Surrogate-model predictions

| compound | method | remark | ideal work of separation [J/m²] |
|---|---|---|---|
| PdP2O6(010) deposited on LaAsTe(101) | ML-predicted r²SCAN+rVV10 | - | 1.02 |
| Ni3C(10-14) deposited on MoB2(10-11) | ML-predicted r²SCAN+rVV10 | - | 4.77 |
| TbHg(110) deposited on ZrSiS(001) | ML-predicted r²SCAN+rVV10 | - | 1.54 |
| Ni(100) deposited on TiO2(110) [P42/mnm] | ML-predicted r²SCAN+rVV10 | this method failed a lab check: work of separation | 1.52 |
| Ga(010) on NaTaO3(010) (orthorhombic perovskite structure) | ML-predicted r²SCAN+rVV10 | this method failed a lab check: a work of adhesion's change between two substrates | 0.54 |
| body-centered cubic W(100) deposited on cubic LaAlO3(110) | ML-predicted r²SCAN+rVV10 | this method failed a lab check: work of separation | 2.4 |
| Pd(111) deposited on BiSe2(100) | ML-predicted r²SCAN+rVV10 | this method failed a lab check: work of separation | 2.43 |
| Mo(111) deposited on Ru(0001) | ML-predicted r²SCAN+rVV10 | - | 4.94 |
| Ti3InN(100) deposited on PbS(100) | ML-predicted r²SCAN+rVV10 | this method failed a lab check: work of separation | 2.28 |
| NbIr(101) deposited on BaMoO4(101) | ML-predicted r²SCAN+rVV10 | this method failed a lab check: work of separation | 0.99 |
| Mg(0001) deposited on Al2O3(0001) (corundum type) | ML-predicted r²SCAN+rVV10 | this method failed a lab check: a work of adhesion's change between two substrates | 1.02 |
| LaMg2(111) deposited on Ru(10-10) | ML-predicted r²SCAN+rVV10 | - | 3.8 |